Estimates, from a fitted model

ML-estimated forbidden gap [electronvolts]
LiNdV4O12: 2.70
Al0.97B0.03N: 6.02
Mn0.85S0.15O: 3.03
Hg0.09Ge0.91Se0.2Te0.8: 0.68
RbCoBr3: 2.90
Ho2HfSe5: 0.81
Cs2DyAgBr6: 4.01
Cu1.95ZnGe0.37Si0.6144As0.0256Se4: 1.73
BaFeCF: 1.08
YbHO2: 4.56
La4GaSbS9: 2.27
In0.2Ga0.8CuSe0.12S1.88: 2.11
Mg6Ge2Si: 0.72
CaAg2SnS4: 1.74
TeAsI: 1.28
Ba4Si6Pb6Cl2O21: 3.98
Ge0.21TePb0.79: 0.30
CsTaSe4: 1.40
MnV1.94P0.06O4: 1.50
Zn2.91Cd0.09P2S8: 3.08
Sn0.87In0.13S: 1.18
SrHgSiSe4: 2.59
NaH4C3Br3O4: 3.81
DyCd6P5: 0.95
K2.8Y0.9Ta0.1Cl6: 5.21
LiCS0.95Se0.05O3F3: 5.90
BaZrS0.74Se2.26: 1.38
NiNd2Te4: 0.39
CaNi2N2: 0.73
CsSb(SeO4)2: 4.03
Ce0.91O1.9Sm0.09: 3.19
Ce0.5Sm0.5O1.9 (Fm-3m, #225): 3.22